A fitted model's guesses for possibly hypothetical materials.

Calculations on non-crystalline Si0.83Y0.17OxNy (N/(N+O) = 0.32) with an ML model of a learned potential yield a density of 3.06 g cm⁻³.

With an ML model of a learned potential, we obtain for non-crystalline SrO-Al2O3-SiO2 (24.6 mol% SiO2 and 17 mol% Al2O3, balance SrO) a density of 3.66 g cm⁻³.